Formula; Space group; Case; Functional; Remark; Result
Hf₃In₂N₂ (0 0 1); Pmm2; -; ML-DFT-r2SCAN; -; E_vac − EF 4.09 eV
melt-quenched amorphous TiHfSiOx (Ti:Hf:Si = 57:32:11); -; -; ML-r2SCAN with HSE06's shift; "a learned potential made the glass; this method failed a lab check"; predicted optical band gap (Tauc) 4.20 eV
K₄BeP₂ (101̄7); R3̄m; -; ML-r2SCAN+rVV10; -; surface formation energy 0.32 J m⁻²
melt-quenched amorphous Ti₀.₄₈Al₀.₄₇Ge₀.₀₅Ox; -; -; ML-r2SCAN with HSE06's shift; "a learned potential made the glass; this method failed a lab check"; predicted optical band gap (Tauc) 4.20 eV
melt-quenched amorphous Se₀.₇₂Cu₀.₁₉Si₀.₀₅In₀.₀₄; -; -; ML-r2SCAN+rVV10; a learned potential made the glass; mass per unit volume 4.65 g/cm³
melt-quenched amorphous Si₀.₆₇Al₀.₂₈La₀.₀₅Ox; -; -; ML-DFT-HSE06; a learned potential made the glass; predicted band gap (tail states included) 5.76 eV
K(110)–TiSi₂(010) (C54 type) interface; -; -; ML-r2SCAN+rVV10; this method failed a lab check; work of separation W_sep 0.91 J m⁻²
a-Fe₀.₆₃P₀.₁₉B₀.₁₈; -; -; ML-DFT-r2SCAN; a learned potential made the glass; mass per unit volume 6.72 g/cm³
PdCuP; F4̄3m; -; ML-DFT-PBEsol; -; rigidity modulus 21.9 GPa
La₃CuPt₈W; P6/mmm; -; ML-DFT-r2SCAN; -; predicted band gap 0.00 eV
SrLaRuMoO₆; P2₁; -; ML-DFT-r2SCAN; -; rigidity modulus 68 GPa
melt-quenched amorphous scandium silicon lanthanum oxynitride (Sc₀.₄₁Si₀.₃₁La₀.₂₈O₁.₁₈₃N₀.₃₁₅); -; -; ML-DFT-r2SCAN; a learned potential made the glass; predicted band gap (tail states included) 3.21 eV
WC(101̄0) grown on hexagonal MoTe₂(0001), coincidence cell 2; -; -; ML-r2SCAN+rVV10; this method failed a lab check; work of separation W_sep 0.50 J m⁻²
Al(001) on SrO-ended SrTiO3(001) (cubic perovskite structure); -; -; ML-r2SCAN+rVV10; this method failed a lab check; work of separation W_sep 1.00 J m⁻²
SrCaHgP₂; Cmc2₁; at 300 K; ML-r2SCAN+rVV10; -; isotopically pure κph 1.58 W/(m K)
GeSe₃S (0 1 0); P1̄; -; ML-r2SCAN+rVV10; -; surface formation energy 0.15 J m⁻²
Mg₃Mo₂O₈(SeO₃); P1̄; (1 0 0) face; ML-DFT-r2SCAN; -; surface formation energy 0.56 J m⁻²
Ta3BC; Cmcm; (010) surface; ML-BEEF-vdW, on RPBE's structures; -; H adsorption energy (BEEF-vdW) -1.07 eV
NiBe₄Al; F4̄3m; -; ML-DFT-r2SCAN; -; rigidity modulus 143 GPa
Y₃Mg₃Pd₂Al; I4/mcm; -; ML-DFT-r2SCAN; -; predicted band gap 0.00 eV
RhAs on 3C-SiC(001); -; -; ML-DFT-r2SCAN; -; interfacial energy 0.97 J m⁻²
Al₃AsP₂; P3m1; -; ML-DFT-HSE06; -; predicted band gap 2.10 eV
Ni host with Mo solute at T = 800 K; -; -; ML-DFT-r2SCAN; -; free energy change per solute atom on segregation from the bulk to grain boundaries -0.28 eV
Ca₂NdCu₂GaO₇; P1; -; ML-DFT-r2SCAN; -; rigidity modulus 61 GPa